Machine-learning estimates, not calculations

* monoclinic HfO2 [P21/c], B on Hf's site next to Nb on Hf's site: ML-hybrid DFT (HSE06) (remark: shallow levels aren't counted) trap level E_t − E_v (2+/+) 0.47 eV